Approximate values: calculated results with some random noise added.

Approximate HSE06 hybrid DFT metastable transition level below conduction band (+1/0) for a defect pair of N at the O position and the O vacancy in theta-Al2O3: 2.6 eV.
According to approximate HSE06 hybrid DFT, the metastable transition level below conduction band (-2/-3) for a defect pair of C at the O position and Mg at the Hf position in monoclinic HfO2 equals about 2.0 eV.
The approximate HSE06 hybrid DFT prediction for the metastable transition level below conduction band (0/-1) of a defect pair of Mg at the Hf position and Mg at the Hf position in ferroelectric orthorhombic HfO2 (remark: the host may rearrange around Mg_Hf–Mg_Hf(0)) is about 5.18 eV.
As for a defect pair of C at the O position and Sn at the Hf position in m-HfO2, the metastable transition level below conduction band (0/-1) with approximate HSE06 hybrid DFT comes out at 2.5 eV.
For a defect pair of La at the Zr position and P at the Si position in zircon (O4SiZr), the metastable transition level below conduction band (0/-1) at the approximate HSE06 hybrid DFT level of theory is about 0.56 eV.
The approximate HSE06 hybrid DFT result for the metastable transition level below conduction band (+2/+1) of a defect pair of Cd at the In position and the P vacancy in InP is 0.84 eV.
Going by approximate HSE06 hybrid DFT, the metastable transition level below conduction band (+1/0) for a defect pair of a substitutional Be atom and interstitial C in C (#227) (remark: Be_C–C_i(0) has rearranged away from the named sites) should be about 2.3 eV.
The approximate HSE06 hybrid DFT functional places the metastable transition level below conduction band (+2/+1) for a defect pair of F at the N position and Ge at the Ga position in GaN at 1.8 eV.
For a system consisting of a defect pair of C at the O position and Sc at the Hf position in ordered Hf0.5Zr0.5O2 (#7, atomically ordered alloy) (remark: the host may rearrange around C_O–Sc_Hf(+3)), the approximate HSE06 hybrid DFT metastable transition level below conduction band (+4/+3) is about 3.56 eV.
Entry for N on O's site next to Zn on Sn's site in rutile SnO2 (P42/mnm) (remark: N_O–Zn_Sn(+5) may not be converged): approximate HSE06 hybrid DFT metastable transition level below conduction band (+5/+4) = about 1.66 eV.
The value we adopt for the approximate HSE06 hybrid DFT metastable transition level below conduction band (-1/-2) of a defect pair of O at the N position and P at the Si position in beta-N4Si3 is 1.6 eV.
Approximate HSE06 hybrid DFT | N on O's site next to a vacancy of O in HfO2 (Pca21) (remark: a level of N_O–v_O may be missing) | metastable transition level below conduction band (+4/+3) | 5.06 eV
Approximate HSE06 hybrid DFT | Si on Ga's site next to interstitial H in zinc-blende GaAs (F-43m) | metastable transition level below conduction band (+2/+1) | 1.44 eV
Approximate HSE06 hybrid DFT predicts the metastable transition level below conduction band (-4/-5) for a defect pair of Mg at the Hf position and W at the Hf position in ordered Hf0.5Zr0.5O2 (#7, atomically ordered alloy) (remark: some electrons of Mg_Hf–W_Hf(-5) may be the host's own; Mg_Hf–W_Hf(-5) may not be converged) to be 0.43 eV.
Evaluating the metastable transition level below conduction band (0/-1) for a hafnium–oxygen divacancy in ferroelectric orthorhombic HfO2 (remark: the host may rearrange around v_Hf–v_O(0)) with approximate HSE06 hybrid DFT gives 4.36 eV.
For a defect pair of Mg at the Zn position and the Ga vacancy in GaInO4Zn (#10, atomically ordered alloy) (remark: the host may rearrange around Mg_Zn–v_Ga(0)), the metastable transition level below conduction band (0/-1) at the approximate HSE06 hybrid DFT level of theory is 0.9 eV.
